Estimated by a model fitted to DFT

{"formula": "trigonal Cs2PtC2(11-20) with a monoclinic LuNbO4(010) overlayer", "xc": "ML-r2SCAN+rVV10", "work of separation [J m⁻²]": 0.72}
{"formula": "cubic CdTe(111)B with a cubic PrHg(111) overlayer", "xc": "ML-r2SCAN+rVV10", "remark": "this method failed a lab check: work of separation", "work of separation [J m⁻²]": 1.77}
{"formula": "tetragonal K2MgH4(001) with a cubic Cu3NbSe4(100) overlayer", "xc": "ML-r2SCAN+rVV10", "work of separation [J m⁻²]": 0.83}
{"formula": "Fe(110) on MoB(110) (α-MoB structure)", "xc": "ML-r2SCAN+rVV10", "remark": "this method has passed no lab check, and failed one on pairs that react", "work of separation [J m⁻²]": 4.38}